Formula; Symmetry; System; Theory; Remark; Result
cubic Cu(N2)(AsF6); P2_13, cubic; -; ML-HSE06; -; predicted band gap 5.26 eV
triclinic La6BaGe2Se14; P1, triclinic; -; ML-r2SCAN; -; shear modulus 24.9 GPa
CaSn0.5Ti0.5O3/K0.5Ag0.5Ta0.25Nb0.75O3 interface, (001) orientation, at the in-plane lattice constant of NaTa0.25Sb0.75O3; -; -; an ML model of a dielectric-dependent hybrid + spin-orbit coupling; this method failed a lab check; hole barrier from the first layer into the second -1.01 eV
monoclinic CrTi4O11; P2_1/m, monoclinic; -; ML-DD-r2SCANH; -; predicted band gap 2.89 eV
orthorhombic Ca3AgIn2; Cmmm, orthorhombic; -; ML-r2SCAN; -; shear modulus 20.6 GPa
Pr2Ni2SnH4Pb; R3; -; ML-r2SCAN; 4f levels left out; predicted band gap 0.00 eV
a-Mo13Ti44W27Zr16; -; -; ML-r2SCAN; a learned potential made the glass; formation energy 0.19 eV/atom
orthorhombic CaGaO(BO3); Ccc2, orthorhombic; lithium dopant on a calcium site, defect formation energy minimized over growth conditions; ML-r2SCAN with HSE06 band edges; further charges may be stable; formation energy with Fermi level in mid gap 1.43 eV